melt-quenched amorphous Si0.5Ta0.23Sc0.18La0.09O1.98
functional: ML-DFT (r2SCAN)
remark: a learned potential made the glass
energy of formation per atom: -3.1 eV per atom